amorphous Hf0.76Te0.14Zr0.1O2 / ML-r2SCAN+rVV10 (remark: a learned potential made the glass) / gravimetric density 8.4 g cm⁻³
interface of In0.125Al0.125Ga0.75As0.375P0.625 with InGaP (50% In), strained to GaAs (110) / ML-HSE06 + SOC (remark: this method failed a lab check) / conduction-band edge of In0.5Ga0.5P above that of In0.125Al0.125Ga0.75As0.375P0.625 -0.1 eV
NiSb2 on AlGaN2(10-10) / ML-r2SCAN with HSE06 band edges (remark: this method failed a lab check) / Schottky barrier height for electrons 1.9 eV
4H-SiC covered by amorphous Si0.5Mg0.5O1.09P0.27 / ML-r2SCAN with hybrid band edges (remark: a learned potential made the glass; this method failed a lab check) / electron injection barrier 1.9 eV